Neural-network predictions

When Ba3BiO3Br3 [Pnma] is calculated with ML-r²SCAN + SOC, the conduction spin splitting is 0.0 meV. We ran ML-r²SCAN+rVV10 on InSbS [Pnma] and found that its volume is 28.2 Å³/atom. When Sr4SbPO [I4mm] is calculated with ML-r²SCAN+rVV10 shifted to the HSE06 gap, the onset of direct absorption at 1 per μm is 1.84 eV. When VRh5Zn4 [P4/mmm] is calculated with ML-r2SCAN, the spin polarisation of current is -11 %. When Ag3(AsF6)Cl2 [C2/m] is calculated with ML-r²SCAN shifted to the HSE06 gap, the birefringence at 589 nm is 0.067. We ran ML-r²SCAN+rVV10 on the Hf (0001)/TiSi2 (001) (C49 structure) interface and found that its spacing is 2.02 Å. When a native Se interstitial in Mg3TeSe2 [Cc] (defect formation energy minimized over growth conditions) is calculated with ML-r²SCAN+rVV10 with HSE06 band edges (remark: further charges may be stable), the formation energy with Fermi level at valence band top (charge +2) is 1.39 eV. When MgSiSb5PO13 [P-1] is calculated with ML-HSE06, the predicted band gap with spin-orbit coupling is 4.30 eV. We ran ML-r2SCAN on Cu2CoGeS4 (copper cobalt germanium sulfide) [P1] (at a temperature of 300 K) and found that its heat capacity weighted anharmonic linewidth percent of frequency is 1.90. We ran ML-r2SCAN on Zn2GeF6 [P-31m] and found that its highest polar longitudinal frequency is 464 cm-1. When BaMn(AsO4)2 [P-1] is calculated with ML-r²SCAN+U, the magnon bandwidth is 2.30 meV. We ran ML-r²SCAN+rVV10 shifted to the HSE06 gap on B10H9NO6 [P-1] and found that its Abbe number is 37.3.